1. InxGa1−xP (x = 0.4375)/In0.1875Ga0.8125As0.625Sb0.375 heterojunction grown on GaAs(001): ML-HSE06 + SOC (remark: this method failed a lab check) hole barrier from In0.4375Ga0.5625P into In0.1875Ga0.8125As0.625Sb0.375 -1.08 eV